Q: What does ML-r²SCAN+rVV10 give for Cs10Se4S (I4/m)?
A: The estimated electronic band gap is 2.2 eV.